# Values estimated by a neural network for real and hypothetical materials

We ran ML-r²SCAN on Ba2SbN3 (C2/m) and found that its volume is 20.6 Å³/atom.
We ran ML-HSE on KBaSrScTi4O12 (Pmm2) and found that its volume is 12.0 Å³/atom.
We ran ML-r²SCAN on Sr2(S2O5)(SO3) (P-1) and found that its volume is 16.1 Å³/atom.
We ran ML-HSE on NaGaS3 (P21/c) and found that its volume is 23.8 Å³/atom.
We ran ML-r²SCAN on Ca7AgN8F4 (P3) and found that its volume is 14.1 Å³/atom.
We ran ML-r²SCAN on La2PdZn2 (C2/m) and found that its volume is 24.3 Å³/atom.
We ran ML-r²SCAN on BaCo4Ir2 (P-3) and found that its volume is 17.9 Å³/atom.
When BaRuN3 (Cmcm) is calculated with ML-r²SCAN, the volume is 15.8 Å³/atom.